ML estimates (not simulated directly):

Calculations on InAs0.1875P0.8125/Al0.375Ga0.625As0.5625Sb0.4375 on InAs(001) with ML-HSE06 + spin-orbit coupling (remark: this method failed a lab check) yield an Ev(InAs0.1875P0.8125) - Ev(Al0.375Ga0.625As0.5625Sb0.4375) of -0.48 eV.
Calculations on amorphous SiO2/HfO2 with an oxide layer of 50% Al and 50% V with ML-r²SCAN (remark: a learned potential made the glass; this method failed a lab check; the HfO2 is largely crystalline) yield a ΔVth of 0.029 V.
Calculations on SrThN2 (R-3m) with ML-r2SCAN, without spin-orbit coupling, over all directions yield an average electron effective mass of 0.44 m_0.
With ML-r2SCAN with HSE06 band edges, we obtain for BaSi6 on CdSe(0001) (remark: this method failed a lab check) an n-type SBH of -0.58 eV.
With ML-r2SCAN with hybrid band edges, we obtain for amorphous Sc2O3 on Ga2AsP (remark: a learned potential made the glass; this method failed a lab check) an electron tunneling barrier of 1.51 eV.
With ML-r2SCAN+rVV10 with HSE06 band edges, we obtain for hexagonal CdSe(0001)B on Ge(110) an Ev(CdSe) - Ev(Ge) of -1.45 eV.
Calculations on the RbCuSe(1 0 0) surface (Cmcm) (from the bulk band edges) with ML-r2SCAN+rVV10 yield a VBM depth below vacuum of 3.68 eV.
With ML-r²SCAN, we obtain for ScTa2B6 (R-3m) a bulk modulus B of 276 GPa.
With ML-r²SCAN, we obtain for Ba3Sc6V21Ni7C28 (R-3m) a resistivity ρ at 300 K of 102 μΩ cm.
With ML-r2SCAN+rVV10, we obtain for Ca2CdZn2Se5 (I-4m2) a heat of formation of -1.25 eV atom⁻¹.
With ML-r²SCAN, we obtain for NaAg3Ge2O6 (C2/m) a shear elastic modulus of 46.9 GPa.
With ML-r2SCAN+rVV10, we obtain for melt-quenched amorphous AlSiYOxNy (Al:Si:Y = 61:29:10, O:N = 78:22) (remark: a learned potential made the glass) a mass density of 3.25 g/cm³.
With an ML model of the study of adsorption in HSE06 (starting from r2SCAN's structures), we obtain for the Mo3As4(5-4-13) surface (R-3) an Ead of O using HSE06 of 0.21 eV.
With ML-r2SCAN+D4, we obtain for the Na2HfI6(10-17) surface (R-3) a surface energy γ of 0.14 J m⁻².
With ML-r²SCAN, we obtain for the (110) surface of Ga7RhO12 (P-1) a VBM depth below vacuum of 5.74 eV.
Calculations on Fm-3m Au(110) on Fm-3m AgCl(100), fit 2 with ML-r2SCAN+rVV10 (remark: this method failed a lab check) yield a work of separation of 1.05 J m⁻².
Calculations on the C8H8N8S2Zn(0 1 0) surface (Pmn21) (from the bulk band edges) with ML-HSE yield a VBM depth below vacuum of 6.74 eV.
Calculations on melt-quenched amorphous Si0.43La0.29Sc0.28O1.715 with ML-r²SCAN (remark: a learned potential made the glass) yield a per-atom formation energy of -3.41 eV atom⁻¹.
Calculations on CaMgCu2 (Pnma) with ML-r²SCAN yield a heat of formation of -0.09 eV atom⁻¹.
Calculations on PbNiMoO6 (P312) (at 300 K) with ML-r²SCAN yield a κ_lat without phonon-isotope scattering of 5.3 W m-1 K-1.
With ML-r2SCAN and r2SCAN+rVV10, we obtain for Y3ScSe6 (R-3) a static εr of 13.9.
Calculations on Fm-3m HfO2(111) on I4/m Ga2Te5(121) with ML-r2SCAN+rVV10 (remark: this method failed a lab check) yield a work of separation of 0.58 J m⁻².
With ML-r²SCAN, we obtain for a dilute Si solute in Fe (Im-3m) an E_sol relative to the pure solute element of -1.07 eV.
Calculations on ScGa2 on InAlAs2(001) with ML-r2SCAN with HSE06 band edges (remark: this method failed a lab check) yield an n-type SBH of 0.35 eV.